These calculated values have been blurred a little, so none is exact

Q: What does approximate HSE06 give for La on Hf's site next to N on O's site in o-HfO2 (Pca21)?
A: The transition level above valence band (0/-2) is 2.13 eV.